Estimates, from a fitted model

For each compound: ML-estimated compression modulus [GPa]; ML-estimated Debye temperature θ_D [K]; ML-estimated heat of formation [eV/atom]
HoGa10.03Cu1.97: 80 301 -0.25
SnZrCaGe3O11: 130 434 -2.49
V5La2K6Si3O21: 73 437 -2.86
InZr2Sb: 100 262 -0.73
Ga6Cd2Zn3Al4S20: 51 319 -1.06
P6_3mc YbZnSi4N7: 190 696 -1.35
Na0.98Ca0.032Al0.968Mg0.02Si2O6: 140 768 -3.16
PdGe2: 120 257 -0.34
Zn4LaP12: 64 395 -0.44
Ho9Ga3Sb2Ru: 68 239 -0.75
ZnGeO3: 200 491 -1.94
RuReCoMn: 240 404 -0.06
PdCoMgSr: 48 221 -0.27
CsFeO2: 59 283 -1.79
W24Si136: 160 608 -0.14
Mo3B4: 310 781 -0.51
BiSeCl: 30 149 -0.67
Rb0.06CaNa0.94Mg2F7: 75 504 -3.82
CI2: 12 119 0.46
KI3: 7.3 97.0 -0.84
LaSi0.4Ni4.6: 140 361 -0.35
Zr2P2Rh: 160 414 -1.42
InMn2: 90 328 0.00
Y2GeVO6: 160 488 -3.09